Estimated by a model fitted to DFT

According to estimated HSE06, N on O's site next to a vacancy of Hf in HfO2 [Pca21] has an E$_{bind}$ for $\mathrm{N_{O}}^{×}$ + $\mathrm{V_{Hf}}$′ ⇌ ($\mathrm{N_{O}}$–$\mathrm{V_{Hf}}$)′ (isolated defects minus complex) of 3.55 eV.

At the ML-predicted HSE06 level, I replacing N next to S replacing N (IN–SN) in GaN shows an E$_{bind}$ for $\mathrm{I_{N}}^{••}$ + $\mathrm{S_{N}}^{•}$ ⇌ ($\mathrm{I_{N}}$–$\mathrm{S_{N}}$)$^{•••}$ (isolated defects minus complex) of -0.75 eV.

At the ML-predicted HSE06 level, S on O's site next to interstitial F in HfZrO4 [Pc] (an ordered alloy) shows an E$_{bind}$ for Fermi level in the middle of the gap (isolated defects minus complex) of 0.51 eV.

According to ML-predicted HSE06, a Mn interstitial defect next to a Ni interstitial defect ($\mathrm{Mn_{i}}$–$\mathrm{Ni_{i}}$) in monoclinic Ga$_2$O$_3$ has an E$_{bind}$ for $\mathrm{Mn_{i}}^{••}$ + $\mathrm{Ni_{i}}^{•}$ ⇌ ($\mathrm{Mn_{i}}$–$\mathrm{Ni_{i}}$)$^{•••}$ (isolated defects minus complex) of -0.57 eV.

At the ML-estimated HSE06 level, Sn on a lattice site next to an O interstitial defect ($\mathrm{Sn_{C}}$–$\mathrm{O_{i}}$) in C [Fd$\bar{3}$m] shows an E$_{bind}$ for Fermi level in the middle of the gap (isolated defects minus complex) of 0.55 eV.

At the estimated HSE06 level, Na replacing Sn next to P replacing O (NaSn–PO) in α-OSn shows an E$_{bind}$ for $\mathrm{Na_{Sn}}$′ + $\mathrm{P_{O}}$′ + 2 h⁺ ⇌ ($\mathrm{Na_{Sn}}$–$\mathrm{P_{O}}$)$^{×}$ (isolated defects minus complex) of 0.58 eV.

At the estimated HSE06 level, Fe replacing Ti next to In replacing Ti (FeTi–InTi) in rutile O$_2$Ti shows an E$_{bind}$ for $\mathrm{Fe_{Ti}}^{•}$ + $\mathrm{In_{Ti}}$′ ⇌ ($\mathrm{Fe_{Ti}}$–$\mathrm{In_{Ti}}$)$^{×}$ (isolated defects minus complex) of 0.15 eV.

At the ML-predicted HSE06 level, Se replacing O next to a H interstitial defect ($\mathrm{Se_{O}}$–$\mathrm{H_{i}}$) in bixbyite In$_2$O$_3$ shows an E$_{bind}$ for $\mathrm{Se_{O}}^{••••}$ + $\mathrm{H_{i}}^{•}$ ⇌ ($\mathrm{Se_{O}}$–$\mathrm{H_{i}}$)$^{•••••}$ (isolated defects minus complex) of -1.04 eV.

According to ML-predicted HSE06, Sc replacing Si next to a Si monovacancy (ScSi–VSi) in α-quartz O$_2$Si has an E$_{bind}$ for $\mathrm{Sc_{Si}}$′ + $\mathrm{V_{Si}}$′′′′ ⇌ ($\mathrm{Sc_{Si}}$–$\mathrm{V_{Si}}$)′′′′′ (isolated defects minus complex) of -1.42 eV.

According to ML-HSE06, C replacing O next to Y replacing Sc (CO–YSc) in bixbyite O$_3$Sc$_2$ has an E$_{bind}$ for $\mathrm{C_{O}}^{×}$ + $\mathrm{Y_{Sc}}^{×}$ ⇌ ($\mathrm{C_{O}}$–$\mathrm{Y_{Sc}}$)$^{×}$ (isolated defects minus complex) of 0.24 eV.

At the estimated HSE06 level, Re replacing Zn next to Re replacing Zn (ReZn–ReZn) in OZn shows an E$_{bind}$ for $\mathrm{Re_{Zn}}^{••}$ + $\mathrm{Re_{Zn}}^{•••}$ ⇌ ($\mathrm{Re_{Zn}}$–$\mathrm{Re_{Zn}}$)$^{•••••}$ (isolated defects minus complex) of -2.12 eV.

According to ML-estimated HSE06, Be replacing C next to O replacing C (BeC–OC) in 4H-CSi [P6$_3$mc] has an E$_{bind}$ for $\mathrm{Be_{C}}$′′ + $\mathrm{O_{C}}^{×}$ ⇌ ($\mathrm{Be_{C}}$–$\mathrm{O_{C}}$)′′ (isolated defects minus complex) of 0.85 eV.

At the ML-estimated HSE06 level, interstitial Mn next to interstitial vanadium (V, which isn't a vacancy) in wurtzite AlN [P63mc] shows an E$_{bind}$ for neutral pair from neutral constituents (isolated defects minus complex) of 1.17 eV.

According to ML-predicted HSE06, C on O's site next to F on O's site in rhombohedral LaAlO3 [R-3c] has an E$_{bind}$ for $\mathrm{C_{O}}^{••}$ + $\mathrm{F_{O}}^{•}$ ⇌ ($\mathrm{C_{O}}$–$\mathrm{F_{O}}$)$^{•••}$ (isolated defects minus complex) of -0.09 eV.

At the estimated HSE06 level, Sn on a lattice site next to a C interstitial defect ($\mathrm{Sn_{Ge}}$–$\mathrm{C_{i}}$) in Ge shows an E$_{bind}$ for $\mathrm{Sn_{Ge}}^{×}$ + $\mathrm{C_{i}}^{×}$ ⇌ ($\mathrm{Sn_{Ge}}$–$\mathrm{C_{i}}$)$^{×}$ (isolated defects minus complex) of 0.22 eV.

According to estimated HSE06, Se replacing O next to a F interstitial defect ($\mathrm{Se_{O}}$–$\mathrm{F_{i}}$) in alpha-Al$_2$O$_3$ [R$\bar{3}$c] has an E$_{bind}$ for neutral pair from neutral constituents (isolated defects minus complex) of 1.21 eV.

According to surrogate HSE06, Sb on Si's site next to Sr on Si's site in diamond cubic Si [Fd-3m] has an E$_{bind}$ for neutral pair from neutral constituents (isolated defects minus complex) of 1.09 eV.

At the ML-predicted HSE06 level, Sb replacing W next to a H interstitial defect ($\mathrm{Sb_{W}}$–$\mathrm{H_{i}}$) in 2H-S$_2$W shows an E$_{bind}$ for Fermi level at the valence band maximum (isolated defects minus complex) of 0.83 eV.